# Properties predicted by machine learning for materials that may not exist

TaAlO₄ (I4₁md), F-on-O substitution (FO)
functional: ML-r2SCAN with HSE06 band edges
remark: further charges may be stable
transition level above valence band (+1/0): 3.68 eV

BaCaBe2(BO3)2F2 (P-3c1), N on O's site
functional: ML-HSE
remark: further charges may be stable
transition level above valence band (+1/0): 0.90 eV

Cr₂CaSe₄ (P2/m), Ca-on-Cr antisite defect (CaCr)
functional: ML-DD-RSH-CAM
remark: further charges may be stable
transition level above valence band (+1/0): 0.01 eV

SiC (P3m1), N-on-C substitution (NC)
functional: ML-HSE
remark: further charges may be stable
transition level above valence band (+1/0): 2.73 eV